Approximate values from a learned model for materials that may not exist

monoclinic HfTe3 (001)/cubic ZnS (110) stack; ML-r2SCAN+rVV10 with HSE06 band edges (remark: this method failed a lab check); E_c − E_F at the interface: 2.0 eV
H-phase Ti2AlN (0001)/cubic ScNiSb (110) stack; ML-r2SCAN+rVV10 with HSE06 band edges (remark: this method failed a lab check); E_c − E_F at the interface: 0.2 eV
CsCl-type HoMg (110)/trigonal MgBr2 (0001) stack, coincidence cell 2; ML-r2SCAN+rVV10 with HSE06 band edges (remark: this method failed a lab check; 4f levels left out); E_c − E_F at the interface: 0.7 eV
rhombohedral Bi4Se3 (0001)/K2NiF4-type Ba2ZrS4 (001) stack; ML-r2SCAN+rVV10 with HSE06 band edges (remark: this method failed a lab check); E_c − E_F at the interface: 0.3 eV
3C-Ag (100)/B3 AlSb (100) stack, coincidence cell 2; ML-r2SCAN+rVV10 with HSE06 band edges (remark: this method failed a lab check); E_c − E_F at the interface: 1.1 eV
L12 VRh3 (100)/tetragonal Ba4Sb2O (101) stack; ML-r2SCAN+rVV10 with HSE06 band edges (remark: this method failed a lab check); E_c − E_F at the interface: 0.0 eV
I4/mmm NbPd3(001) on Pnma YCuS2(100); ML-r2SCAN+rVV10 with HSE06 band edges (remark: this method failed a lab check); E_c − E_F at the interface: 0.9 eV
hexagonal AuSn (10-10)/monoclinic ZrS3 (001) stack; ML-r2SCAN+rVV10 with HSE06 band edges (remark: this method failed a lab check); E_c − E_F at the interface: 0.2 eV
I4/mmm In(001) on Pnnm FeAs2(010); ML-r2SCAN+rVV10 with HSE06 band edges (remark: this method failed a lab check); E_c − E_F at the interface: 0.4 eV
monoclinic TaSb2 (10-1)/tetragonal ZnSnAs2 (110) stack; ML-r2SCAN+rVV10 with HSE06 band edges (remark: this method failed a lab check); E_c − E_F at the interface: 0.3 eV
cubic LaMg2 (111)/rhombohedral BaTiF6 (01-12) stack; ML-r2SCAN+rVV10 with HSE06 band edges (remark: this method failed a lab check); E_c − E_F at the interface: 0.4 eV
P6/mmm La10Si8O3(10-10) on P63/mmc LiO(0001); ML-r2SCAN+rVV10 with HSE06 band edges (remark: this method failed a lab check); E_c − E_F at the interface: 2.1 eV
fluorite-type PtIn2 (111)/orthorhombic AlInN2 (100) [wurtzite (11-20)] stack, coincidence cell 2; ML-r2SCAN+rVV10 with HSE06 band edges (remark: this method failed a lab check); E_c − E_F at the interface: 0.9 eV
C2/m Ta2Te3(20-1) on Pnma GeSe(100), fit 2; ML-r2SCAN+rVV10 with HSE06 band edges (remark: this method failed a lab check); E_c − E_F at the interface: 1.1 eV
CsCl-type HoMg (110)/rhombohedral RbNdO2 (0001) stack; ML-r2SCAN+rVV10 with HSE06 band edges (remark: this method failed a lab check; 4f levels left out); E_c − E_F at the interface: 4.2 eV
GdFeO3-type SrRuO3 (100)/tetragonal Cu2ZnGeSe4 (001) stack, coincidence cell 2; ML-r2SCAN+rVV10 with HSE06 band edges (remark: this method failed a lab check); E_c − E_F at the interface: 0.3 eV
orthorhombic NbB (010)/cubic BaZrO3 (100) stack; ML-r2SCAN+rVV10 with HSE06 band edges (remark: this method failed a lab check); E_c − E_F at the interface: 1.0 eV
D019 Ti3Al (0001)/hexagonal SrCuAs (0001) stack; ML-r2SCAN+rVV10 with HSE06 band edges (remark: this method failed a lab check); E_c − E_F at the interface: 0.8 eV
I4/mmm WSi2(110) on Pm-3m SrTiO3(110); ML-r2SCAN+rVV10 with HSE06 band edges (remark: this method failed a lab check); E_c − E_F at the interface: 0.2 eV
L12 Ni3Si (100)/cubic CaS (100) stack; ML-r2SCAN+rVV10 with HSE06 band edges (remark: this method failed a lab check); E_c − E_F at the interface: 0.7 eV
face-centered cubic Pb (111)/bixbyite Dy2O3 (110) stack; ML-r2SCAN+rVV10 with HSE06 band edges (remark: this method failed a lab check; 4f levels left out); E_c − E_F at the interface: 2.0 eV
tetragonal NbAs (001)/orthorhombic In4Se3 (100) stack; ML-r2SCAN+rVV10 with HSE06 band edges (remark: this method failed a lab check); E_c − E_F at the interface: 0.0 eV
face-centered cubic Pt (100)/orthorhombic BaI2 (100) stack; ML-r2SCAN+rVV10 with HSE06 band edges (remark: this method failed a lab check); E_c − E_F at the interface: 2.1 eV
orthorhombic CrB (010)/cubic SrN2O6 (111) stack; ML-r2SCAN+rVV10 with HSE06 band edges (remark: this method failed a lab check); E_c − E_F at the interface: 1.1 eV